ML-r2SCAN+SOC gives CdK6F8 (Fm-3m) a valence-band linear Rashba/Dresselhaus spin-splitting coefficient of 0.0000 eV Å.
ML-r2SCAN+SOC gives Sc2GaN3 (Cm) a valence-band linear Rashba/Dresselhaus spin-splitting coefficient of 0.0732 eV Å.
ML-r2SCAN+SOC predicts that CaKrN4Cl10F8 (Ama2) has a valence-band linear Rashba/Dresselhaus spin-splitting coefficient of 0.0801 eV Å.
ML-r2SCAN+SOC gives Cs2Cu2HfS5 (C2/m) a valence-band linear Rashba/Dresselhaus spin-splitting coefficient of 0.0000 eV Å.